Machine-learning estimates, not calculations

Si [Fd-3m], Mg_Si bound to a nearest-neighbour Si vacancy [-4], diamond-cubic by ML-predicted HSE06 -> migration barrier 1.97 eV
ZrO2 [P42/nmc], W migration by the interstitial mechanism, tetragonal, charge +1 by estimated r2SCAN -> migration energy 1.84 eV
HfSiO4 [I41/amd], Pt on interstitial sites in the +1 charge state, zircon-type by ML-HSE06 -> energy barrier for diffusion (excluding formation) 0.8 eV
SrTiO3 [I4/mcm], interstitial As atoms carrying total charge +5, tetragonal by surrogate HSE06 -> migration barrier 1.88 eV